{"formula": "monoclinic AgCuGeS3", "sg": "#9", "case": "N_S, at the defect's most favorable μ limit", "xc": "ML-r²SCAN with HSE06 band edges", "remark": "further charges may be stable", "defect formation enthalpy with the Fermi energy at midgap [eV]": 2.35}